## Ca2Zr7O16 (R-3, No. 148)
ML-DFT-r2SCAN results
Debye temperature of the mean phonon frequency: 689 K

## GdY2AlNiTe7 (Pna21, No. 33)
ML-DFT-r2SCAN results
Debye temperature of the mean phonon frequency: 229 K

## rubidium hexafluorostannate(IV) (Rb2SnF6) (Fm-3m, No. 225)
ML-DFT-r2SCAN results
Debye temperature of the mean phonon frequency: 431 K

## Gd2TaO5 (Pnma, No. 62)
ML-DFT-r2SCAN results
Debye temperature of the mean phonon frequency: 602 K

## Zn3CoS4 (P-43m, No. 215)
ML-DFT-r2SCAN results
Debye temperature of the mean phonon frequency: 413 K

## nickel(II) antimonate (NiSb2O6) (C2/c, No. 15)
ML-r2SCAN+U results
Debye temperature of the mean phonon frequency: 752 K

## LuFeW4O15 (P1, No. 1)
ML-DFT-r2SCAN results
Debye temperature of the mean phonon frequency: 735 K

## In2AlN3 (I-4m2)
ML-r2SCAN+rVV10 results
Debye temperature of the mean phonon frequency: 760 K